Crystal	Space group	Theory	Remark	Result
Gd2CF	R-3m, #166	ML-r²SCAN	-	shear modulus of elasticity 60 GPa
B13C2(01-12) [R-3m]/La2O3(110) [Ia-3] stack	-	ML-r2SCAN+rVV10	this method failed a lab check	work of separation (WoS) 2.41 J/m^2